# Properties predicted by machine learning for real and hypothetical materials

AgMg2(PO4)2 (space group P-1, triclinic), at a temperature of 300 K by ML-r2SCAN -> heat-capacity-weighted anharmonic phonon linewidth as a percentage of frequency 1.5
ErAl3Sb4 (erbium aluminum antimonide) (space group P-43m, cubic) by ML-r2SCAN+rVV10 and r2SCAN -> peak electromechanical coupling k² of the shear thickness mode 0 %
(10-11)-oriented Rb3LuSi2O7 surface (space group P63/mmc, hexagonal) by ML-r2SCAN -> predicted surface electronic gap 2.3 eV
Ba2Al7Ge (barium aluminum germanide) (space group P-4m2, tetragonal) by ML-r2SCAN -> imaginary part of the interband dielectric function at 5 eV 4.3